According to ML-r2SCAN+rVV10, amorphous Sc47Al31Lu22 oxide (remark: a learned potential made the glass) has a mass density ρ_m of 5.0 g/cm3.